A fitted model's guesses for real and hypothetical materials.

compound; functional; free energy of segregation to grain boundaries [eV]
Li dissolved in Co (hcp) at 600 K; ML-r2SCAN; -0.20
N in Rh at 700 K; ML-r2SCAN; -0.88
N in the Pt matrix (T = 600 K); ML-r2SCAN; -0.37
Co in the Rh matrix (T = 550 K); ML-r2SCAN; -0.18